Surrogate-model predictions

Task: estimate the estimated HSE06 result for a complex of substitutional Al on the Si site and N occupying one O site at nearest-neighbour separation in α-quartz SiO2 (remark: shallow levels aren't counted).
Answer: E(-1/-2) − E_VBM 5.37 eV

Task: estimate the ML-estimated HSE06 result for a complex of titanium replacing a hafnium atom and interstitial potassium in Hf0.5Zr0.5O2 in hafnia's polar orthorhombic form, with Hf and Zr in alternate (001) planes.
Answer: binding energy (positive if they attract) (Fermi level at the conduction band's bottom) 0.42 eV

Task: estimate the ML-estimated HSE06 result for a nearest-neighbor pair of substitutional sodium on the indium sublattice and a fluorine atom occupying an oxygen site in bixbyite In2O3.
Answer: binding energy (positive if they attract) (F_O(+1) + Na_In(-2) → F_O–Na_In(-1)) 1.35 eV

Q: What does ML-HSE06 give for the Sn_Al-Ti_Al pair in α-Al2O3?
A: The reaction energy gain for Sn_Al(+1) + Ti_Al(+1) → Sn_Al–Ti_Al(+2) is -0.4 eV.

Q: What does estimated HSE06 give for the nearest-neighbour pair of the S vacancy and Lu at a site normally held by Mo in bulk 2H-MoS2 (remark: shallow levels aren't counted)?
A: The transition level above valence band (0/-1) is 0.06 eV.

Q: What does ML-predicted HSE06 give for Ni at an interstitial site next to the S_O substitutional defect in beta-Ga2O3 [C2/m]?
A: The pair binding energy for a Fermi level at mid-gap is 0.17 eV.

Q: What does estimated HSE06 give for the Sn_Ge-Te_O pair in rutile GeO2?
A: The neutral binding energy is -0.13 eV.

Q: What does ML-HSE06 give for a single C atom replacing N next to one As atom in place of a host Ga atom in wurtzite GaN?
A: The binding energy in the neutral charge state is 2.95 eV.

Task: estimate the ML-HSE06 result for N substituting for O paired with one Fe atom in an interstitial position at nearest-neighbour distance in o-HfO2 [Pca21] (remark: shallow levels aren't counted).
Answer: depth of the -1/-3 level below the CBM 0.5 eV

Q: What does ML-predicted r2SCAN give for Mo migration by the interstitial mechanism in TiO2 [P42/mnm] (rutile, charge +3)?
A: The hopping barrier for long-range diffusion is 1.72 eV.

Task: estimate the ML-estimated r2SCAN result for Cu(B) diffusing via V(B) in charge state -2 in BAs (zinc-blende).
Answer: kinetic barrier to long-range diffusion 3.32 eV

Q: What does ML-HSE06 give for the nearest-neighbour configuration of substitutional Ti on the Zr site and a single P atom replacing Zr in monoclinic ZrO2 (remark: shallow levels aren't counted)?
A: The transition level below conduction band (0/-2) is 0.94 eV.